Calculated results with some random noise added

With approximate HSE06, we obtain for Zn on Si's site next to interstitial Si in diamond cubic Si (Fd-3m) (remark: Zn_Si–Si_i(+2) has rearranged away from the named sites) an Eb for Zn_{Si}[0] + Si_{i}[2+] ⇌ (Zn_{Si}-Si_{i})[2+] (> 0 is attractive) of 3.55 eV.
Calculations on a complex of a beryllium-for-gallium substitution and a calcium-for-gallium substitution (BeGa–CaGa) in wurtzite gallium nitride (#186) with approximate HSE06 (remark: the host may rearrange around Be_Ga–Ca_Ga(+1)) yield an Eb for Be_{Ga}[0] + Ca_{Ga}[+] ⇌ (Be_{Ga}-Ca_{Ga})[+] (> 0 is attractive) of 1.29 eV.
Calculations on a complex of a sulfur-for-oxygen substitution and an interstitial copper atom (S_{O}–Cu_{i}) in baddeleyite-type hafnia with approximate HSE06 (remark: a level of S_O–Cu_i may be missing) yield an Eb for S_{O}[2+] + Cu_{i}[2+] ⇌ (S_{O}-Cu_{i})[4+] (> 0 is attractive) of -0.84 eV.
With approximate HSE06, we obtain for Al on Ga's site next to interstitial O in beta-Ga2O3 (C2/m) an Eb for neutral pair from neutral constituents (> 0 is attractive) of 0.68 eV.
Calculations on Al on Si's site next to Al on Si's site in 4H-SiC (P63mc) with approximate HSE06 yield an Eb for neutral pair from neutral constituents (> 0 is attractive) of 0.27 eV.